# Learned estimates of DFT results for materials that may not exist (not first-principles results)

1. Cs4Hf3Zr3S22 [P-3]: ML-r²SCAN+rVV10 Young's modulus 33.2 GPa
2. orthorhombic AuCaScSi₃ [Fmmm, #69]: ML-r²SCAN Young's modulus 136 GPa
3. hexagonal Fe₉AlScY₄ [P6/mmm, #191]: ML-r²SCAN Young's modulus 124 GPa
4. trigonal InZnTe [P3m1, #156]: ML-PBEsol Young's modulus 39.3 GPa
5. ZnPt2Ga [Pmmn]: ML-r²SCAN Young's modulus 139 GPa
6. orthorhombic GaAu₄Cu₃ [Pmma, #51]: ML-r²SCAN Young's modulus 77 GPa
7. CeIrAl [Pnma]: ML-r²SCAN Young's modulus 98 GPa
8. rhombohedral BiSmSe₃ [R3m, #160]: ML-r²SCAN+rVV10 Young's modulus 50 GPa